# Neural-network predictions for possibly hypothetical materials

Crystal & Symmetry & Functional & Abbe number \\
\hline
Ra(OH)I & Pnma & ML-r²SCAN+rVV10 shifted to the HSE06 gap & 31.4 \\
Si13H12Ag2O4S2 & P-1 & ML-r²SCAN+rVV10 shifted to the HSE06 gap & 12.2 \\
Tl2YInCl6 & R3 & ML-r²SCAN+rVV10 shifted to the HSE06 gap & 17.6 \\
KPa(PO$_4$)$_2$ & P-3 & ML-r²SCAN shifted to the HSE06 gap & 36.0 \\
Ba3TiO3(SH2) & P-1 & ML-r²SCAN shifted to the HSE06 gap & 21.7 \\
BaCo$_{14}$MnO$_{16}$ & Pmmm & ML-r²SCAN+U shifted to the HSE06 gap & 14.4 \\
LiCuH$_{20}$C$_{32}$Cl$_2$O$_4$ & P-1 & ML-r²SCAN+rVV10 shifted to the HSE06 gap & 13.7 \\
Hf$_2$O(PO$_4$)$_2$ & C2/m & ML-r²SCAN shifted to the HSE06 gap & 59.4 \\
Ag2B12Cl12 & R-3 & ML-r²SCAN+rVV10 shifted to the HSE06 gap & 35.9 \\
C8H7N3O4 & P-1 & ML-r²SCAN+rVV10 shifted to the HSE06 gap & 15.3 \\
RbK(OH)Cl & P2$_1$/m & ML-r²SCAN shifted to the HSE06 gap & 53.0 \\
Ni2SiF8 & C2/m & ML-r²SCAN+U shifted to the HSE06 gap & 85 \\